Estimated by a model fitted to DFT

HfO2 (space group Pca21), K on Hf's site next to interstitial Li by ML-HSE → binding energy (positive if they attract) (K_Hf(-3) + Li_i(-1) → K_Hf–Li_i(-4)) 0.29 eV
4H-SiC, lithium dopant on a carbon site adjacent to an aluminum dopant on a silicon site (Li(C)–Al(Si)) by estimated HSE → binding energy (positive if they attract) (Al_Si(-1) + Li_C(+2) → Al_Si–Li_C(+1)) 1.58 eV
θ-Al2O3 (space group C2/m, no. 12), titanium dopant on an aluminum site adjacent to a calcium dopant on an aluminum site (Ti(Al)–Ca(Al)) by ML-predicted HSE → binding energy (positive if they attract) (Ca_Al(-1) + Ti_Al(0) → Ca_Al–Ti_Al(-1)) 0.11 eV
wurtzite AlN (space group P63mc), Na on Al's site next to interstitial H by ML-estimated HSE → binding energy (positive if they attract) (Na_Al(-2) + H_i(-1) → Na_Al–H_i(-3)) -0.74 eV